{"formula": "Mo2TmNaO8", "sg": "#126", "xc": "ML-DFT-r2SCAN", "ε(0)": 10.8}
{"formula": "Mn3SiSe2F6", "sg": "#5", "xc": "ML-r²SCAN+U and HSE06", "ε(0)": 10.6}